These calculated values have been blurred a little, so none is exact.

Our approximate r²SCAN+rVV10 with HSE06 band edges estimate of the Ev(CdSe) - Ev(Ba5Sb4) for F-43m CdSe(110) on Cmce Ba5Sb4(201) is about -1.4 eV.
The approximate r²SCAN+rVV10 with HSE06 band edges value of the Ev(PbSe) - Ev(BaTiO3) for the PbSe(100)/orthorhombic BaTiO3(100) interface is about 2.62 eV.
Based on approximate r²SCAN+rVV10 with HSE06 band edges, the Ev(Cu2CdGeSe4) - Ev(Ga2AsP) for the Cu2CdGeSe4(001)/Ga2AsP(100) [zincblende (110)] interface is estimated at about 0.69 eV.
The table lists the approximate r²SCAN+rVV10 with HSE06 band edges Ev(CdP2) - Ev(Ta2O5) for the CdP2(100)/Ta2O5(110) interface as about 2.71 eV.
The table lists the approximate r²SCAN+rVV10 with HSE06 band edges Ev(MoTe2) - Ev(SrV2O6) for P63/mmc MoTe2(0001) on Pnma SrV2O6(100) as about 3.33 eV.
